hexagonal Sc3AgGa3Sn2 [P-62m, hexagonal]; ML-r2SCAN meta-GGA; Poisson's ratio: 0.343
Ga3Ag4Pt9Au [I4/mmm]; ML-r2SCAN meta-GGA; Poisson's ratio: 0.375
C2HK2ClN2S2 [P21/c]; ML-r²SCAN+rVV10; Poisson's ratio: 0.299
monoclinic Y3Sc2Ge2Pd6 [Cc, monoclinic]; ML-r2SCAN meta-GGA; Poisson's ratio: 0.347